Approximate values from a learned model for possibly hypothetical materials.

Within ML-r2SCAN with HSE06 band edges, a V5Si3 contact to 3C-SiC (100) (remark: this method failed a lab check) is found to have a hole barrier of 1.81 eV.
Within ML-r2SCAN with HSE06 band edges, a Ti2Ga contact to H-terminated diamond (111) (remark: this method failed a lab check) is found to have a hole barrier of 0.58 eV.
a RhTe2 contact to InAs (100) was studied in ML-r2SCAN with HSE06 band edges (remark: this method failed a lab check), where its hole barrier equals 0.52 eV.
a Gd contact to SiGe (110) was studied in ML-r2SCAN with HSE06 band edges (remark: this method failed a lab check; 4f levels left out), where its hole barrier equals 0.48 eV.
a RhSi contact to In2AsP (110) was studied in ML-r2SCAN with HSE06 band edges (remark: this method failed a lab check), where its hole barrier equals 0.80 eV.
Ni3Ge on F-terminated diamond(111) was studied in ML-r2SCAN with HSE06 band edges (remark: this method failed a lab check), where its hole barrier equals 4.33 eV.
Within ML-r2SCAN with HSE06 band edges, a Ru2Si contact to SiGe (110) (remark: this method failed a lab check) is found to have a hole barrier of 0.29 eV.
a LaSi contact to Ge (111) was studied in ML-r2SCAN with HSE06 band edges (remark: this method failed a lab check), where its hole barrier equals 0.18 eV.
a LaPt5 contact to SiGe (100) was studied in ML-r2SCAN with HSE06 band edges (remark: this method failed a lab check), where its hole barrier equals 0.24 eV.
Within ML-r2SCAN with HSE06 band edges, a LaCu2 contact to Ge (100) (remark: this method failed a lab check) is found to have a hole barrier of 0.38 eV.
an Y2Au contact to Si (111) was studied in ML-r2SCAN with HSE06 band edges (remark: this method failed a lab check), where its hole barrier equals 0.84 eV.
Within ML-r2SCAN with HSE06 band edges, an YGa6 contact to c-BN (110) (remark: this method failed a lab check) is found to have a hole barrier of 3.51 eV.